* O9PoSeW2Zn2 (Cc), (110) surface: ML-r²SCAN tensile surface stress τ averaged over in-plane directions 0.01 N/m